Estimated by a model fitted to DFT

compound	functional	remark	separation work [J m⁻²]
V₂C (010) (Pbcn) on top of MoSe₂ (0001) (P6₃/mmc)	ML-predicted r2SCAN+rVV10	this method failed a lab check: work of separation	1.33